Surrogate-model predictions

With surrogate r2SCAN+rVV10, we obtain for the TaB2(10-12)/Ca2PI(10-14) interface (remark: this method failed a lab check: work of separation) a work of separation of 1.6 J/m².
With surrogate r2SCAN+rVV10, we obtain for the GdSb(100)/ScSi(010) interface a work of separation of 1.5 J/m².
With surrogate r2SCAN+rVV10, we obtain for Pm-3m Ti3InN(100) on Pm-3m TbZn(111) a work of separation of 2.8 J/m².
With surrogate r2SCAN+rVV10, we obtain for the Bi(0001)–B-terminated Mo2B(001) interface (remark: this method has passed no lab check, and failed one on pairs that react) a work of separation of 1.1 J/m².